Q: What does ML-r²SCAN give for Sr$_2$Ta$_3$Al$_3$Cu$_7$Si$_2$Pt$_3$ [P3m1, No. 156]?
A: The highest plasma frequency is 3.16 eV.

Q: What does ML-r²SCAN give for intermetallic MgTiZn$_6$ [P4/mmm, No. 123]?
A: The highest plasma frequency is 5.47 eV.

Task: estimate the ML-r²SCAN result for intermetallic La$_3$Ru$_7$Cu$_2$ [R$\bar{3}$m, No. 166].
Answer: highest plasma frequency 3.24 eV

Task: estimate the ML-r²SCAN result for Sc$_3$TiN$_4$ (scandium titanium nitride) [R$\bar{3}$m, No. 166].
Answer: highest plasma frequency 4.35 eV